Properties predicted by machine learning for possibly hypothetical materials (not calculations):

ML-r2SCAN+rVV10 run on amorphous Ca58Ba27Al15 oxide (remark: a learned potential made the glass) finished: mass density (ρ) = 3.84 g cm⁻³
ML-r2SCAN run on Cu2Zn5 in Pbam, #55 finished: formation energy per atom = -0.07 eV atom⁻¹
ML-r2SCAN run on (Pb,Th)O_x-inserted amorphous SiO2/HfO2 (inserted cations: 75% Pb, 25% Th) (remark: a learned potential made the glass; this method failed a lab check; the HfO2 is largely crystalline) finished: threshold voltage shift = -0.741 V
ML-HSE06+SOC run on AlSb/Al0.25Ga0.75As0.0625Sb0.9375 on GaAs0.125Sb0.875(001) (remark: this method failed a lab check) finished: band offset VBM(AlSb) − VBM(Al0.25Ga0.75As0.0625Sb0.9375) = -0.28 eV
ML-r2SCAN+rVV10 run on Sr2CuSn6 in Amm2 finished: shear modulus G = 28.8 GPa
ML-r2SCAN run on Ni6ZnTe in C2/m, (112) surface finished: surface energy γ = 1.32 J m-2
ML-r2SCAN with HSE06 band edges run on MoNi4 on AlGaAs2(110) (remark: this method failed a lab check) finished: n-SBH = 0.85 eV
ML-r2SCAN run on SiCH4Br(001) surface in Pbca, #61 finished: VBM depth below vacuum = 6.81 eV
ML-r2SCAN run on amorphous ZrO2 covered by Hf3Ta (remark: a learned potential made the glass) finished: work of separation W_sep without relaxation = 4.48 J m-2
ML-PBEsol+U run on Li4TaMnI6O21 in P1 (remark: without LO-TO splitting) finished: top zone-centre optical mode = 868 cm-1
ML-r2SCAN run on Sm3Al5O12 in Ia-3d, #230 finished: shear modulus G = 106 GPa
ML-r2SCAN run on HfCdSi3O9 in C2/c, #15 finished: formation energy per atom = -2.97 eV atom⁻¹
ML-r2SCAN+rVV10 run on ordered Cd0.2Zn0.8S in I-4, #82, neutral sulfur-site vacancy (V_S), sulfur chemical potential at its upper limit finished: defect formation enthalpy ΔH_f = 3.41 eV
ML-HSE06 run on Cs2TcBr2Cl4 in I4/mmm, #139 finished: estimated bandgap = 3.04 eV
ML-r2SCAN+rVV10 with HSE06 band edges run on fcc Cu (111) on top of trigonal Hf2N2S (01-11) (remark: this method failed a lab check) finished: n-SBH = 0.35 eV
ML-r2SCAN+rVV10 with HSE06 band edges run on bixbyite-structured Sc2O3 (110) covered by Pt3Sn (111) finished: n-SBH = 2.86 eV
ML-r2SCAN+rVV10 with HSE06 band edges run on Co (0001)/single-layer Bi2Se3 (remark: this method failed a lab check) finished: n-SBH = -0.80 eV
ML-r2SCAN run on Li2Fe4B5 in Fmmm, #69 finished: bulk modulus K = 143 GPa
ML-r2SCAN+rVV10 run on amorphous B28Se44Te28 (remark: a learned potential made the glass) finished: Young's modulus = 18.6 GPa
ML-r2SCAN+rVV10 run on ScAs3S6 in P21/m, #11, neutral scandium-site vacancy (V_Sc), scandium chemical potential at its upper limit finished: defect formation enthalpy ΔH_f = 6.66 eV
ML-r2SCAN with HSE06 band edges run on TiSn3O8 in Immm, #71, aluminum substituting for tin (Al_Sn) (remark: further charges may be stable) finished: (-/0) CTL above the VBM = 0.70 eV
ML-r2SCAN run on pyrochlore Nd2Ru2O7(110) surface finished: surface energy γ = 1.36 J m-2
ML-HSE06+SOC run on In0.5625Ga0.4375As0.3125Sb0.6875/In0.5625Al0.4375As0.5625Sb0.4375 heterojunction grown on InP(001) (remark: this method failed a lab check) finished: band offset VBM(In0.5625Ga0.4375As0.3125Sb0.6875) − VBM(In0.5625Al0.4375As0.5625Sb0.4375) = 0.46 eV
ML-r2SCAN run on In2NiIrGa4 in Amm2, #38 finished: bulk modulus K = 107 GPa
ML-r2SCAN run on NiPd7Cu4 in P-1, #2 finished: bulk modulus K = 175 GPa
ML-r2SCAN run on Sr3Tm3Pd2Pt4 in I4mm, #107 finished: formation energy per atom = -0.99 eV atom⁻¹
ML-r2SCAN with hybrid band edges run on amorphous Ga0.7Zr0.3O1.65/4H-SiC insulator-semiconductor interface (remark: a learned potential made the glass; this method failed a lab check) finished: CBO (Ga0.7Zr0.3O1.65 minus 4H-SiC) = -0.29 eV
ML-HSE06 run on chalcopyrite MgGeSb2(102) surface, from the bulk band edges finished: VBM depth below vacuum = 4.80 eV
ML-r2SCAN run on 2H β-CuSCN finished: bulk modulus K = 51.4 GPa
ML-r2SCAN+rVV10 run on CsKAgSb in P-1, #2 finished: bulk modulus K = 16.9 GPa
ML-r2SCAN with HSE06's shift run on glassy Si26.6Ca6.1Zr6.1B4.8O11.3N45.1 (remark: a learned potential made the glass; this method failed a lab check) finished: estimated band gap energy by the Tauc method = 3.55 eV
ML-r2SCAN run on melt-quenched amorphous Fe-B-Co (9 at.% B and 4 at.% Co, balance Fe) (remark: a learned potential made the glass) finished: formation energy = 0.09 eV atom⁻¹